{"formula": "monolayer GeS on MoSi2(110)", "xc": "ML-r²SCAN+rVV10", "unrelaxed separation energy per unit area [J m⁻²]": 1.44}
{"formula": "monolayer GaTe on ZrSiSe", "xc": "ML-r²SCAN+rVV10", "unrelaxed separation energy per unit area [J m⁻²]": 0.28}
{"formula": "Bi (0001)/single-layer TiS3", "xc": "ML-r²SCAN+rVV10", "unrelaxed separation energy per unit area [J m⁻²]": 0.35}
{"formula": "TaN (100)/single-layer ZrS2", "xc": "ML-r²SCAN+rVV10", "unrelaxed separation energy per unit area [J m⁻²]": 2.10}